Rough figures, taken from calculations and perturbed at random

## monoclinic ordered Hf0.5Zr0.5O2 in Pc, titanium–magnesium defect pair (TiHf–MgHf), an ordered alloy
approximate HSE06 hybrid DFT results
remark: the host may rearrange around Mg_Hf–Ti_Hf(+2); the host may rearrange around Mg_Hf–Ti_Hf(+1)
transition level above valence band (+2/+1): 0.57 eV

## monoclinic indium gallium zinc oxide (InGaZnO4) in P2/m, hydrogen–tungsten defect pair (H_{i}–W_{In}), an ordered alloy
approximate HSE06 hybrid DFT results
transition level above valence band (+3/+2): 2.52 eV

## α-gallium mononitride, lithium–indium defect pair (LiGa–InGa)
approximate HSE06 hybrid DFT results
transition level above valence band (+1/0): -0.13 eV

## sapphire (aluminum(III) oxide), titanium atom occupying an aluminum lattice site (TiAl)
approximate HSE06 hybrid DFT results
transition level above valence band (+1/0): 4.18 eV

## periclase (magnesium monoxide), vacancy–scandium defect pair (VMg–ScMg)
approximate HSE06 hybrid DFT results
transition level above valence band (+2/+1): 0.11 eV

## zinc-blende AlAs in F-43m, Si on Al's site next to a vacancy of Al
approximate HSE06 hybrid DFT results
remark: Si_Al–v_Al can rearrange into a lower defect
transition level above valence band (-1/-2): 1.63 eV

## baddeleyite-type hafnium(IV) oxide, tantalum–sulfur defect pair (TaHf–SO)
approximate HSE06 hybrid DFT results
remark: a level of S_O–Ta_Hf may be missing
transition level above valence band (+1/0): 3.9 eV

## 4H-carborundum, oxygen atom occupying a carbon lattice site (OC)
approximate HSE06 hybrid DFT results
transition level above valence band (+1/0): 2.41 eV

## wurtzite AlN in P63mc, Ti on Al's site next to Y on Al's site
approximate HSE06 hybrid DFT results
transition level above valence band (0/-1): 5.34 eV

## β-trisilicon tetranitride in P6_3/m, vacancy–silicon defect pair (VN–SiN)
approximate HSE06 hybrid DFT results
transition level above valence band (0/-2): 3.83 eV

## anatase titanium(IV) oxide in I4_1/amd, hydrogen–vacancy defect pair (H_{i}–V_{Ti})
approximate HSE06 hybrid DFT results
remark: the host may rearrange around v_Ti–H_i(+1)
transition level above valence band (+1/-3): 1.88 eV

## monoclinic gallium sesquioxide, fluorine–carbon defect pair (FO–CO)
approximate HSE06 hybrid DFT results
remark: C_O–F_O(+5) may not be converged; the host may rearrange around C_O–F_O(+3)
transition level above valence band (+5/+3): 1.81 eV

## α-quartz germanium(IV) oxide in P3_121, phosphorus–nitrogen defect pair (PGe–NO)
approximate HSE06 hybrid DFT results
transition level above valence band (+2/+1): 0.17 eV

## cubic calcium difluoride (CaF2) in Fm-3m, fluorine–yttrium defect pair (F_{i}–Y_{Ca})
approximate HSE06 hybrid DFT results
transition level above valence band (+1/0): 1.39 eV